crystal & symmetry & system & theory & remark & result \\
\hline
LaSc0.75Y0.25O3/SrSn0.25Ti0.75O3 heterojunction grown on LaSc0.5In0.5O3(001) & - & - & an ML model of a dielectric-dependent hybrid + spin-orbit coupling & this method failed a lab check & CBO (second layer relative to the first layer) -2.6 eV \\
RbAg3S2 & #12 & strontium incorporated on the silver sublattice (Sr_Ag) & ML-r2SCAN with HSE06 band edges & further charges may be stable & (0/+1) thermodynamic transition level above the valence band edge 1.1 eV \\
N3Rh2Bi2 (001) surface & #139 & - & ML-r2SCAN & - & E_vac − EF 3.5 eV \\
a-Hf0.59Co0.36Te0.05 & - & - & ML-r2SCAN & a learned potential made the glass & static relative permittivity εr 18 \\
Be-doped Mo at 650 K & - & - & ML-r2SCAN & - & ΔG_seg (bulk → GB) -1.4 eV \\
RuAl(110)/single-layer phosphorene junction & - & - & ML-r2SCAN+rVV10 with HSE06 band edges & this method failed a lab check & Schottky barrier to the conduction band 0.4 eV \\
Cu3TaSe4(110) grown on tetragonal ZrO2(101), lattice match 2 & - & - & ML-r2SCAN+rVV10 with HSE06 band edges & - & VBO (film relative to the substrate) 3.2 eV \\
crystalline MoOs/ZrO2 & - & - & ML-r2SCAN & a learned potential made the glass & unrelaxed work of separation 2.9 J/m2 \\
stack of two Sr2FeO3Br monolayers & - & - & ML-r2SCAN+rVV10 & this method failed a lab check & interlayer separation energy 0.32 J/m2 \\
Ni5Al6 & #71 & vacancy-mediated nickel self-diffusion, path: the easiest & ML-r2SCAN on a learned potential's paths & - & migration barrier 1.6 eV \\
Ag2SiS3 & Cmc21 & Si on S's site & ML-r2SCAN with HSE06 band edges & further charges may be stable & acceptor ionization energy (-1/0) 1.3 eV \\
C12H15NO5 & #4 & - & ML-r2SCAN+rVV10 & - & ΔHf -0.3 eV atom⁻¹ \\
AgFe(SeO4)2 (02-21) surface & #155 & from the bulk band edges & ML-r2SCAN & - & valence band maximum below the vacuum level 7.6 eV \\
NbGaBiPIr2 & I-4 & (101) surface & ML-RPBE & - & Ead of H using RPBE -0.4 eV \\
Ni2CaNpF6 & Fm-3m & - & ML-HSE06 & - & estimated band gap 2.2 eV \\
SrMg3Cu4 & R-3m & - & ML-r2SCAN & - & Drude plasma frequency 5.7 eV \\